Estimates from a network trained on simulations for real and hypothetical materials (not calculations):

Calculations on an In0.25Al0.4375Ga0.3125N/Ga0.4375Al0.5625N heterostructure on GaN(0001) with ML-HSE06 + SOC (remark: this method failed a lab check) yield an electron barrier from the first layer into the second of 0.90 eV.

Calculations on an Al0.5625In0.4375As/In0.625Al0.375As0.5Sb0.5 heterostructure on GaSb(001) with ML-HSE06 + SOC (remark: this method failed a lab check) yield an electron barrier from the first layer into the second of 0.07 eV.

With ML-HSE06 + SOC, we obtain for a Ge0.09375Si0.90625/Ga0.5625In0.4375As heterostructure on Si0.0625Ge0.9375(001) (remark: this method failed a lab check) an electron barrier from the first layer into the second of 0.26 eV.

With ML-HSE06 + SOC, we obtain for a Ga0.875Al0.125As/Al0.25In0.75As heterostructure on GaAs(110) (remark: this method failed a lab check) an electron barrier from the first layer into the second of -0.31 eV.

Calculations on an In0.25Ga0.75As0.3125Sb0.6875/In0.4375Al0.5625As0.625P0.375 heterostructure on InAs0.6875P0.3125(110) with ML-HSE06 + SOC (remark: this method failed a lab check) yield an electron barrier from the first layer into the second of 0.06 eV.

With ML-HSE06 + SOC, we obtain for an Al0.75Ga0.25As0.0625Sb0.9375/magnesium selenide heterostructure on In0.375Al0.625As(001) (remark: this method failed a lab check) an electron barrier from the first layer into the second of -0.08 eV.

Calculations on GaAs0.0625Sb0.9375/In0.375Al0.625As on InAs(001) with ML-HSE06 + SOC (remark: this method failed a lab check) yield an electron barrier from the first layer into the second of -0.08 eV.

With ML-HSE06 + SOC, we obtain for an InP0.75As0.25/Ga0.75Al0.25Sb heterostructure on InAs(001) (remark: this method failed a lab check) an electron barrier from the first layer into the second of 0.78 eV.

With ML-HSE06 + SOC, we obtain for a gallium nitride/Zn0.9375Cd0.0625O heterostructure on ZnO(0001) (remark: this method failed a lab check) an electron barrier from the first layer into the second of -0.48 eV.

With ML-HSE06 + SOC, we obtain for In0.875Ga0.125As/In0.625Al0.375As on InP(001) (remark: this method failed a lab check) an electron barrier from the first layer into the second of 0.51 eV.

Calculations on a Zn0.9375Mg0.0625S0.25Te0.75/Al0.5Ga0.5As0.3125Sb0.6875 heterostructure on InP(001) with ML-HSE06 + SOC (remark: this method failed a lab check) yield an electron barrier from the first layer into the second of 0.10 eV.

With ML-HSE06 + SOC, we obtain for an InSb0.0625As0.9375/aluminum arsenide heterostructure on InP(110) (remark: this method failed a lab check) an electron barrier from the first layer into the second of 0.83 eV.

With ML-HSE06 + SOC, we obtain for AlP0.6875Sb0.3125/Ge on GaAs(001) (remark: this method failed a lab check) an electron barrier from the first layer into the second of 0.19 eV.

Calculations on a Ga0.0625In0.9375As/Zn0.5Hg0.5O0.125Se0.625Te0.25 heterostructure on GaSb(001) with ML-HSE06 + SOC (remark: this method failed a lab check) yield an electron barrier from the first layer into the second of 0.08 eV.

Calculations on a Ga0.9375Al0.0625Sb/In0.125Al0.8125Ga0.0625Sb heterostructure on InP(001) with ML-HSE06 + SOC (remark: this method failed a lab check) yield an electron barrier from the first layer into the second of -0.08 eV.

With ML-HSE06 + SOC, we obtain for an Al0.8125In0.1875As/aluminum arsenide heterostructure on AlAs(001) (remark: this method failed a lab check) an electron barrier from the first layer into the second of -0.06 eV.

Calculations on an In0.75Ga0.25As0.3125P0.6875/gallium arsenide heterostructure on GaAs(001) with ML-HSE06 + SOC (remark: this method failed a lab check) yield an electron barrier from the first layer into the second of 0.21 eV.

With ML-HSE06 + SOC, we obtain for a Ga0.0625Al0.9375N/In0.0625Al0.25Ga0.6875N heterostructure on AlN(10−10) (remark: this method failed a lab check) an electron barrier from the first layer into the second of -1.08 eV.

Calculations on Ge/Al0.9375Ga0.0625As0.8125Sb0.1875 on GaAs(110) with ML-HSE06 + SOC (remark: this method failed a lab check) yield an electron barrier from the first layer into the second of -0.09 eV.

Calculations on an AlSb0.375As0.625/Mg0.9375Zn0.0625S heterostructure on Ge(110) with ML-HSE06 + SOC (remark: this method failed a lab check) yield an electron barrier from the first layer into the second of 0.37 eV.

Calculations on an AlP0.125As0.875/Ga0.3125Al0.6875Sb heterostructure on InP(001) with ML-HSE06 + SOC (remark: this method failed a lab check) yield an electron barrier from the first layer into the second of 0.39 eV.

Calculations on a germanium/Ga0.625In0.375As heterostructure on GaAs(110) with ML-HSE06 + SOC (remark: this method failed a lab check) yield an electron barrier from the first layer into the second of -0.23 eV.

With ML-HSE06 + SOC, we obtain for an AlSb0.25As0.75/In0.6875Al0.3125As0.25P0.75 heterostructure on InP(001) (remark: this method failed a lab check) an electron barrier from the first layer into the second of -0.14 eV.

Calculations on an AlSb0.625P0.375/InP0.5As0.5 heterostructure on AlP0.3125Sb0.6875(110) with ML-HSE06 + SOC (remark: this method failed a lab check) yield an electron barrier from the first layer into the second of -0.74 eV.